Properties predicted by machine learning for known or invented materials

Formula; Theory; Remark; Hole barrier [eV]
Ta3B4 on top of ZnO (000-1); ML-r²SCAN with HSE06 band edges; this method failed a lab check; 2.4
NbCr2 on top of CdTe (001); ML-r²SCAN with HSE06 band edges; this method failed a lab check; 0.8
AuCu on top of AlGaN2 (10-10); ML-r²SCAN with HSE06 band edges; this method failed a lab check; 2.0
LaH2 on top of β-Ga2O3 (100); ML-r²SCAN with HSE06 band edges; this method failed a lab check; 4.2